crystal & space group & system & method & remark & result \\
\hline
Fm-3m Co2MnSi(110) on Pm-3m Sr3SnO(110) & - & - & ML-r2SCAN+rVV10 & this method failed a lab check & work of separation 1.26 J m⁻² \\
GaAsSb (62.5% Sb)/In0.25Al0.75As0.6875Sb0.3125 heterostructure, pseudomorphic on Al0.3125Ga0.6875As(110) & - & - & ML-HSE06 + SOC & this method failed a lab check & VBO (GaAs0.375Sb0.625 relative to In0.25Al0.75As0.6875Sb0.3125) 0.55 eV \\
Ag (100)/BaBr2 (001) Schottky contact & - & - & ML-r2SCAN+rVV10 with HSE06 band edges & this method failed a lab check & n-SBH 2.11 eV \\
(Sc2O3)0.387(Y2O3)0.226(SiO2)0.387 glass & - & - & ML-r2SCAN meta-GGA & a learned potential made the glass & predicted bandgap energy with band tails included 4.29 eV \\
Sb2TeSe2 & R3m & F on Se's site, in the growth that favours it most & ML-r2SCAN+rVV10 with HSE06 band edges & further charges may be stable & midgap formation energy 0.82 eV \\
Zr3Cu2AuAl3 & P-62m & (10-10) surface & ML-RPBE & - & RPBE-calculated adsorption energy E_ads for SH -1.99 eV \\
Sc2SiS2 & I4/mmm & - & ML-r2SCAN meta-GGA & - & shear modulus G 52 GPa \\
(Na2O)0.53(Y2O3)0.3(La2O3)0.17 glass & - & - & ML-r2SCAN+rVV10 & a learned potential made the glass & density 4.27 g cm⁻³ \\
(1 0 0)-oriented W3SrRb6F20 surface & P-1 & from the bulk band edges & ML-HSE06 hybrid DFT & - & valence band maximum below the vacuum level 4.46 eV \\
InScZnS4 & I-4 & - & ML-r2SCAN, quasi-harmonic to first order & - & mean linear thermal expansion coefficient at 300 K from r2SCAN 5.1 ppm/K \\
Zr2CoSi3Rh4 & Cmcm & - & ML-r2SCAN meta-GGA & - & ΔH_f -0.93 eV atom⁻¹ \\
In0.8125Al0.1875As0.375P0.625/GaAsP (31.25% P) heterostructure, pseudomorphic on AlP0.75Sb0.25(001) & - & - & ML-HSE06 + SOC & this method failed a lab check & CBO (GaAs0.6875P0.3125 relative to In0.8125Al0.1875As0.375P0.625) 0.23 eV \\
HfSiO4 with a Ca3Hf overlayer & - & - & ML-r2SCAN meta-GGA & a learned potential made the glass & work per unit area to separate the interface without relaxation 2.88 J m⁻² \\
Sn3Mg4HfO12 & R-3 & - & ML-r2SCAN meta-GGA & - & ΔH_f -2.57 eV atom⁻¹ \\
C18H18GeSO & P-1 & - & ML-HSE06 hybrid DFT & - & predicted band gap E_g 3.65 eV \\
AlHg2AgSe4 & C2/m & - & ML-r2SCANh & - & predicted band gap E_g 1.00 eV \\
GaCd2AgS4 & I-42m & - & ML-r2SCAN meta-GGA & - & predicted band gap E_g 1.44 eV \\
VFeSb (110) with a KTaO3 (110) overlayer & - & - & ML-r2SCAN+rVV10 & this method failed a lab check & work of separation 1.93 J m⁻² \\
In0.1875Al0.8125As0.0625Sb0.9375/In0.4375Al0.5625As0.125Sb0.875 heterostructure, pseudomorphic on CdTe(001) & - & - & ML-HSE06 + SOC & this method failed a lab check & CBO (In0.4375Al0.5625As0.125Sb0.875 relative to In0.1875Al0.8125As0.0625Sb0.9375) -0.27 eV \\
monolayer MoTe2 on Zn(10-10) & - & - & ML-r2SCAN+rVV10 & - & energy per unit area to separate the interface into unrelaxed slabs 0.43 J m⁻² \\
CdGeN2 & I-42d & substitutional Cr impurity at the Ge site & ML-HSE06 hybrid DFT & further charges may be stable & ε(+/0) − E_v 1.17 eV \\
cubic ZnS (110) with a ZrS (001) overlayer & - & - & ML-r2SCAN+rVV10 & this method failed a lab check & work of separation 0.43 J m⁻² \\
ReMgLa2O6 & P-1 & - & ML-r2SCAN+U and HSE06 & - & ε(0) 21.8 \\
Al2O3 with a crystalline Tl3Ru overlayer & - & - & ML-r2SCAN meta-GGA & a learned potential made the glass; this method failed a lab check & effective work function (EWF) 3.91 eV \\
Sr2CdPuO6 & Pma2 & - & ML-r2SCAN meta-GGA & - & effective mass (holes) 6.6 m0 \\
Al8Cu4Er & I4/mmm & - & ML-r2SCAN meta-GGA & 4f levels left out & predicted band gap E_g 0.00 eV \\
PtPdNiCr & I-4m2 & - & ML-DFT (PBEsol) & - & B_0 225 GPa \\
Ru2Co2Nb4MnZr4 & I4/mmm & - & ML-r2SCAN meta-GGA & - & plasma frequency 3.50 eV \\
YLaS & P4/nmm & - & ML-r2SCAN meta-GGA & - & shear modulus G 33.1 GPa \\
Sn2Ni5Co3Sr5F30 & P-1 & - & ML-r2SCAN meta-GGA & - & shear modulus G 27.8 GPa \\
MgWO4 (−111) with an Os (0001) overlayer & - & - & ML-r2SCAN+rVV10 with HSE06 band edges & - & n-SBH 1.14 eV \\
Ce16In3RhBr20 & C2/m & - & ML-r2SCAN+U & - & plasma frequency 0.66 eV \\